ML estimates for known or invented materials (not calculations):

[an ML model of a dielectric-dependent hybrid + spin-orbit coupling] YScO₃–NaNbO₃ heterointerface, (001) orientation, at the in-plane lattice constant of KTaO₃ (remark: this method failed a lab check): electron barrier from the first layer into the second = -3.29 eV
[an ML model of a dielectric-dependent hybrid + spin-orbit coupling] β-Al₀.₅In₀.₂₅Ga₁.₂₅O₃–β-AlₓIn₁₋ₓGaO₃ (x = 0.5) heterointerface, (010) orientation, at the in-plane lattice constant of β-Al₀.₅Ga₁.₅O₃ (remark: this method failed a lab check): electron barrier from the first layer into the second = -0.37 eV
[an ML model of a dielectric-dependent hybrid + spin-orbit coupling] KₓAg₁₋ₓNbO₃ (x = 0.5)–NaTaₓSb₁₋ₓO₃ (x = 0.25) heterointerface, (001) orientation, at the in-plane lattice constant of PbSn₀.₅Ti₀.₅O₃ (remark: this method failed a lab check): electron barrier from the first layer into the second = 0.16 eV
[an ML model of a dielectric-dependent hybrid + spin-orbit coupling] β-Al1.25In0.25Ga0.5O3/β-Al0.25Ga1.75O3 on β-Al0.75In0.5Ga0.75O3(010) (remark: this method failed a lab check): electron barrier from the first layer into the second = -0.50 eV
[an ML model of a dielectric-dependent hybrid + spin-orbit coupling] AgNbO3/KTaO3 on SrTiO3(001) (remark: this method failed a lab check): electron barrier from the first layer into the second = 0.61 eV
[an ML model of a dielectric-dependent hybrid + spin-orbit coupling] BaTiₓGe₁₋ₓO₃ (x = 0.5)–KTaO₃ heterointerface, (001) orientation, at the in-plane lattice constant of BaZrO₃ (remark: this method failed a lab check): electron barrier from the first layer into the second = -0.28 eV
[an ML model of a dielectric-dependent hybrid + spin-orbit coupling] β-(AlₓIn₁₋ₓ)₂O₃ (x = 0.75)–β-(InₓGa₁₋ₓ)₂O₃ (x = 0.125) heterointerface, (2̄01) orientation, at the in-plane lattice constant of β-Al₀.₅Ga₁.₅O₃ (remark: this method failed a lab check): electron barrier from the first layer into the second = -1.02 eV
[an ML model of a dielectric-dependent hybrid + spin-orbit coupling] PbHfO3/YAl0.25In0.75O3 on La0.5Bi0.5LuO3(001) (remark: this method failed a lab check): electron barrier from the first layer into the second = 0.94 eV
[an ML model of a dielectric-dependent hybrid + spin-orbit coupling] BaₓPb₁₋ₓHfO₃ (x = 0.5)–SrZrₓHf₁₋ₓO₃ (x = 0.75) heterointerface, (001) orientation, at the in-plane lattice constant of GdScO₃ (remark: this method failed a lab check): electron barrier from the first layer into the second = 1.06 eV
[an ML model of a dielectric-dependent hybrid + spin-orbit coupling] NaTaₓNb₁₋ₓO₃ (x = 0.5)–AgTaₓNb₁₋ₓO₃ (x = 0.5) heterointerface, (001) orientation, at the in-plane lattice constant of SrTiO₃ (remark: this method failed a lab check): electron barrier from the first layer into the second = -0.32 eV
[an ML model of a dielectric-dependent hybrid + spin-orbit coupling] NaNbₓSb₁₋ₓO₃ (x = 0.75)–KTaO₃ heterointerface, (001) orientation, at the in-plane lattice constant of NaNbO₃ (remark: this method failed a lab check): electron barrier from the first layer into the second = 0.11 eV
[an ML model of a dielectric-dependent hybrid + spin-orbit coupling] β-Al₀.₅In₀.₂₅Ga₁.₂₅O₃–β-(AlₓGa₁₋ₓ)₂O₃ (x = 0.25) heterointerface, (010) orientation, at the in-plane lattice constant of β-Al₀.₇₅In₀.₅Ga₀.₇₅O₃ (remark: this method failed a lab check): electron barrier from the first layer into the second = 0.20 eV
[an ML model of a dielectric-dependent hybrid + spin-orbit coupling] β-Ga₂O₃–β-(AlₓGa₁₋ₓ)₂O₃ (x = 0.75) heterointerface, (2̄01) orientation, at the in-plane lattice constant of β-Ga₂O₃ (remark: this method failed a lab check): electron barrier from the first layer into the second = 1.21 eV
[an ML model of a dielectric-dependent hybrid + spin-orbit coupling] β-Al0.75Ga1.25O3/β-Al1.5In0.25Ga0.25O3 on β-Ga2O3(001) (remark: this method failed a lab check): electron barrier from the first layer into the second = 0.24 eV
[an ML model of a dielectric-dependent hybrid + spin-orbit coupling] KTaO3/PbSnO3 on SrSnO3(001) (remark: this method failed a lab check): electron barrier from the first layer into the second = -0.04 eV
[an ML model of a dielectric-dependent hybrid + spin-orbit coupling] KTaₓNb₁₋ₓO₃ (x = 0.25)–KₓAg₁₋ₓNbO₃ (x = 0.5) heterointerface, (001) orientation, at the in-plane lattice constant of BiAl₀.₂₅Sc₀.₇₅O₃ (remark: this method failed a lab check): electron barrier from the first layer into the second = -0.03 eV
[an ML model of a dielectric-dependent hybrid + spin-orbit coupling] SrₓPb₁₋ₓTiO₃ (x = 0.5)–SrHfO₃ heterointerface, (001) orientation, at the in-plane lattice constant of Sr₀.₅Pb₀.₅Zr₀.₅Sn₀.₅O₃ (remark: this method failed a lab check): electron barrier from the first layer into the second = 2.40 eV
[an ML model of a dielectric-dependent hybrid + spin-orbit coupling] BaTiO₃–Ba₀.₅Sr₀.₅Hf₀.₂₅Ti₀.₇₅O₃ heterointerface, (001) orientation, at the in-plane lattice constant of YLuO₃ (remark: this method failed a lab check): electron barrier from the first layer into the second = 0.09 eV
[an ML model of a dielectric-dependent hybrid + spin-orbit coupling] β-(AlₓGa₁₋ₓ)₂O₃ (x = 0.625)–β-Al₀.₅In₀.₂₅Ga₁.₂₅O₃ heterointerface, (010) orientation, at the in-plane lattice constant of β-Ga₂O₃ (remark: this method failed a lab check): electron barrier from the first layer into the second = -1.06 eV
[an ML model of a dielectric-dependent hybrid + spin-orbit coupling] β-(AlₓGa₁₋ₓ)₂O₃ (x = 0.25)–β-Al₀.₂₅In₀.₂₅Ga₁.₅O₃ heterointerface, (001) orientation, at the in-plane lattice constant of β-AlGaO₃ (remark: this method failed a lab check): electron barrier from the first layer into the second = -0.47 eV
[an ML model of a dielectric-dependent hybrid + spin-orbit coupling] β-AlInₓGa₁₋ₓO₃ (x = 0.25)–β-AlGaO₃ heterointerface, (001) orientation, at the in-plane lattice constant of β-Al₀.₅Ga₁.₅O₃ (remark: this method failed a lab check): electron barrier from the first layer into the second = 0.41 eV
[an ML model of a dielectric-dependent hybrid + spin-orbit coupling] LaAlO₃–AgSbO₃ heterointerface, (001) orientation, at the in-plane lattice constant of BiScO₃ (remark: this method failed a lab check): electron barrier from the first layer into the second = -3.61 eV
[an ML model of a dielectric-dependent hybrid + spin-orbit coupling] KTaO₃–KNbₓSb₁₋ₓO₃ (x = 0.5) heterointerface, (001) orientation, at the in-plane lattice constant of LaAlO₃ (remark: this method failed a lab check): electron barrier from the first layer into the second = 0.92 eV
[an ML model of a dielectric-dependent hybrid + spin-orbit coupling] β-AlₓIn₁₋ₓGaO₃ (x = 0.75)–β-AlGaO₃ heterointerface, (001) orientation, at the in-plane lattice constant of β-Al₀.₅In₀.₂₅Ga₁.₂₅O₃ (remark: this method failed a lab check): electron barrier from the first layer into the second = 0.43 eV
[an ML model of a dielectric-dependent hybrid + spin-orbit coupling] SrₓPb₁₋ₓTiO₃ (x = 0.5)–PbTiₓGe₁₋ₓO₃ (x = 0.25) heterointerface, (001) orientation, at the in-plane lattice constant of SrSnO₃ (remark: this method failed a lab check): electron barrier from the first layer into the second = -0.14 eV
[an ML model of a dielectric-dependent hybrid + spin-orbit coupling] β-AlGaO₃–β-Al₀.₇₅In₀.₅Ga₀.₇₅O₃ heterointerface, (2̄01) orientation, at the in-plane lattice constant of β-Ga₂O₃ (remark: this method failed a lab check): electron barrier from the first layer into the second = -0.64 eV
[an ML model of a dielectric-dependent hybrid + spin-orbit coupling] BaHfₓTi₁₋ₓO₃ (x = 0.5)–Ba₀.₅Sr₀.₅Zr₀.₇₅Sn₀.₂₅O₃ heterointerface, (001) orientation, at the in-plane lattice constant of SrHf₀.₇₅Ti₀.₂₅O₃ (remark: this method failed a lab check): electron barrier from the first layer into the second = 1.46 eV
[an ML model of a dielectric-dependent hybrid + spin-orbit coupling] KTaₓNb₁₋ₓO₃ (x = 0.5)–AgNbO₃ heterointerface, (001) orientation, at the in-plane lattice constant of Ba₀.₅Pb₀.₅TiO₃ (remark: this method failed a lab check): electron barrier from the first layer into the second = -0.25 eV
[an ML model of a dielectric-dependent hybrid + spin-orbit coupling] PbHfO₃–BaₓPb₁₋ₓSnO₃ (x = 0.5) heterointerface, (001) orientation, at the in-plane lattice constant of NaNbO₃ (remark: this method failed a lab check): electron barrier from the first layer into the second = -0.54 eV
[an ML model of a dielectric-dependent hybrid + spin-orbit coupling] β-(AlₓGa₁₋ₓ)₂O₃ (x = 0.375)–β-AlGaO₃ heterointerface, (001) orientation, at the in-plane lattice constant of β-In₀.₅Ga₁.₅O₃ (remark: this method failed a lab check): electron barrier from the first layer into the second = 0.24 eV
[an ML model of a dielectric-dependent hybrid + spin-orbit coupling] YAlₓIn₁₋ₓO₃ (x = 0.25)–PbHfO₃ heterointerface, (001) orientation, at the in-plane lattice constant of SrTiO₃ (remark: this method failed a lab check): electron barrier from the first layer into the second = -1.63 eV
[an ML model of a dielectric-dependent hybrid + spin-orbit coupling] KNbO₃–NaTaO₃ heterointerface, (001) orientation, at the in-plane lattice constant of LaScO₃ (remark: this method failed a lab check): electron barrier from the first layer into the second = 0.90 eV